ML-r²SCAN+rVV10 with HSE06 band edges gives monolayer WSe2 on Sb(0001) (remark: this method failed a lab check) an electron barrier height of 0.60 eV.
ML-r²SCAN+rVV10 with HSE06 band edges gives 1L WSSe (Se side down) supported on TiS₂ (remark: this method failed a lab check) an electron barrier height of 2.02 eV.
ML-r²SCAN+rVV10 with HSE06 band edges gives monolayer SnSe on TaC(100) (remark: this method failed a lab check) an electron barrier height of 0.36 eV.
ML-r²SCAN+rVV10 with HSE06 band edges predicts that 1L HfS₂ supported on Pb(111) (remark: this method failed a lab check) has an electron barrier height of 0.25 eV.